Machine-learning estimates, not calculations

wurtzite BeO, complex of N at an O site and a H_i interstitial by ML-estimated HSE06 (remark: shallow levels aren't counted) → ε(+1/0) − E_V 0.56 eV
germanium, Te at a site normally held by Ge as a nearest neighbour of the Ge_i defect by ML-predicted HSE06 (remark: shallow levels aren't counted) → +1/0 charge-state transition energy above the VBM 0.65 eV
HfZrO4 (Pc), beryllium replacing a zirconium atom next to a tantalum atom occupying a zirconium site, an ordered alloy by ML-estimated HSE06 (remark: shallow levels aren't counted) → +2/+1 ionization level above the VBM 0.73 eV
bulk 2H-WS2, Sr on W's site next to Zn on W's site by ML-HSE06 (remark: shallow levels aren't counted) → transition level above valence band (-2/-3) 1.25 eV
diamond cubic Si (Fd-3m), complex of copper substituting for silicon and an extra, interstitial fluorine atom by ML-HSE06 (remark: shallow levels aren't counted) → location of ε(+1/0) above the valence band edge 0.2 eV
α-SnO (P4/nmm), In on the Sn sublattice in the first coordination shell of one La atom in place of a host Sn atom by ML-predicted HSE06 (remark: shallow levels aren't counted) → 0/-2 level relative to the VBM 0.59 eV
rutile TiO2, nearest-neighbor pair of the titanium vacancy and carbon in place of one oxygen atom by ML-predicted HSE06 (remark: shallow levels aren't counted) → +2/0 thermodynamic level (from VBM) 2.44 eV
β-Si3N4, first-neighbour pair formed by C on the Si sublattice and one Te atom in place of a host N atom by ML-estimated HSE06 (remark: shallow levels aren't counted) → -1/-3 charge-state transition energy above the VBM 4.81 eV